Rough figures, taken from calculations and perturbed at random.

In approximate r²SCAN, the segregation energy per defect associated with the Mo Σ11(332) GB with O substituted at its most open site and S at its most compressed site is about -1.8 eV.
The E_bind for (N_O-Ta_Zr)[−] formed from N_O[−] + Ta_Zr[0] (positive = bound) for Ta incorporated on the Zr sublattice neighboring N incorporated on the O sublattice in monoclinic zirconia (P2₁/c), according to approximate HSE, is about 0.0 eV.
The approximate r²SCAN number for the minimum energy found with respect to the nearest pair for charge 0 and defect–defect distance 3.85 Å of Ge at a substitutional site neighboring Ge at a substitutional site in diamond cubic silicon (Fd-3m) is -0.06 eV.
For La incorporated on the Zr sublattice neighboring C incorporated on the O sublattice in m-zirconia, the approximate HSE E_bind for neutral pair from neutral constituents (positive = bound) is 3.16 eV.
According to approximate r2SCAN+rVV10 with HSE06 band edges, the conduction band offset ΔEc (positive if lower in Cu₃TaTe₄) for a film of cubic PbS(100) on sulvanite-type Cu₃TaTe₄(100) equals about -0.9 eV.
We report the approximate HSE three-dimensional migration energy for Mn diffusing interstitially in titanium dioxide (TiO₂) (I4₁/amd, anatase, q = +3, unpaired electrons: 4) as about 0.90 eV.
Turning to Ga migration by the vacancy mechanism in AlAs (F-43m, zinc-blende, on Al's site, paired with a vacancy of Al, charge -3), the approximate HSE highest saddle-point energy for solute jumps amounts to 2.0 eV.
